Estimates for ideal, clean interfaces

With ML-r2SCAN+rVV10, we obtain for C2/c BiVO4(11-1) on R-3m YOF(0001) a work per unit area to separate the interface into two free surfaces of 0.4 J m⁻². With ML-r2SCAN+rVV10, we obtain for hexagonal WN (10-12) on top of hexagonal SrAgP (10-12) (remark: this method failed a lab check: work of separation) a work per unit area to separate the interface into two free surfaces of 2.73 J m⁻². With ML-r2SCAN+rVV10, we obtain for hexagonal Ti (0001) on top of rhombohedral KLaO2 (10-14) (remark: this method failed a lab check: work of separation) a work per unit area to separate the interface into two free surfaces of 1.27 J m⁻². Calculations on cubic TiC (100) on top of cubic HfW2 (110) with ML-r2SCAN+rVV10 yield a work per unit area to separate the interface into two free surfaces of 3.91 J m⁻². Calculations on Ce(111) on AlF3(01−12) (rhombohedral trifluoride structure) with ML-r2SCAN+rVV10 (remark: this method failed a lab check: a work of adhesion's change between two substrates) yield a reversible work per unit area to separate the interface into two free surfaces of 1.08 J m⁻². Calculations on trigonal Zr5Te6 (10-10) on top of orthorhombic W2C (101) with ML-r2SCAN+rVV10 yield a work per unit area to separate the interface into two free surfaces of 2.78 J m⁻². Calculations on cubic SrF2 (110) on top of orthorhombic PdSe2 (001) with ML-r2SCAN+rVV10 yield a work per unit area to separate the interface into two free surfaces of 0.34 J m⁻². Calculations on cubic Nb (110) on top of cubic NiO (100) with ML-r2SCAN+rVV10 (remark: this method failed a lab check: work of separation) yield a work per unit area to separate the interface into two free surfaces of 1.4 J m⁻².